# Values estimated by a neural network for possibly hypothetical materials (not calculations)

formula	space group	theory	cohesive energy with spin-orbit coupling [eV/atom]
KZn3In9As4S12	R3	ML-r2SCAN+rVV10	3.34